These calculated values have been blurred a little, so none is exact

At the approximate r2SCAN level, the Ni interstitial, q = 0 in diamond shows an energy barrier for diffusion (excluding formation) (in all three dimensions) of 0.02 eV.